Estimates, from a fitted model

compound | ML-estimated lattice constant a [Å]
Zn2Ca2OF6 (Fd-3m): 8.98
Ge2CdN2O2 (R3c): 8.70
Sc4SiS3 (I4/mmm): 6.161
EuGa2Sn2 (P-3m1): 4.507
MnEuPO (P4/nmm): 3.901
Ba13Ge8Si6As22 (I-42m): 8.82
ScLiTe2 (R-3m): 4.146
Y2CoGa7.2Sn0.8 (P4/mmm): 4.370